Cs2Na3GaO4 [No. 72]; ML-HSE06; ion-clamped dielectric constant: 2.98
Zn2Ga4SnP4S7 (100) surface [No. 121]; ML-r2SCAN+rVV10; VBM depth below vacuum: 5.43 eV
In2AsP(001)/PdZn interface; ML-r2SCAN; specific interfacial energy: 0.85 J/m2
amorphous Nb55La40Si5 oxide; ML-r2SCAN with HSE06's shift (remark: a learned potential made the glass; this method failed a lab check); estimated optical gap E_opt from Tauc extrapolation: 4.55 eV
amorphous Zr91Al9 oxynitride with 45% N; ML-r2SCAN with HSE06's shift (remark: a learned potential made the glass; this method failed a lab check); estimated optical gap E_opt from Tauc extrapolation: 3.12 eV
interface between HfPt and HfO2; ML-r2SCAN (remark: a learned potential made the glass); unrelaxed W_sep: 3.53 J/m2
Cd7NiCr8O32 [No. 2]; ML-r2SCAN+U; estimated band gap: 2.28 eV
amorphous Sb84Mg11Ti5 oxynitride with 30% N; ML-r2SCAN (remark: a learned potential made the glass); estimated Eg including tail states: 1.99 eV
Hf2ZrN2 [R-3m], neutral N vacancy, N-rich; ML-r2SCAN; ΔEf: 4.07 eV
CaSnO2S [P4mm]; ML-r2SCAN; bulk modulus B0: 100 GPa
GdS2 (111) surface [No. 129]; ML-r2SCAN+rVV10; work function Φ: 4.52 eV
HfV2Ni4P4 [Pm]; ML-r2SCAN; shear modulus: 94 GPa
Al2CuBi3Te8 [No. 65]; ML-r2SCAN and r2SCAN+rVV10; ion-clamped dielectric constant: 15.8
PrMgON [Pca21]; ML-r2SCAN; effective mass of electrons: 0.69 m_0
junction between NaTaO3 and Ba0.5Pb0.5TiO3 grown on Ca0.5Pb0.5Zr0.5Ge0.5O3(001); an ML model of a dielectric-dependent hybrid + spin-orbit coupling (remark: this method failed a lab check); VBO (NaTaO3 relative to Ba0.5Pb0.5TiO3): -1.12 eV
NiFe2B4O10 [No. 18]; ML-r2SCAN and HSE06; low-frequency dielectric constant: 9.9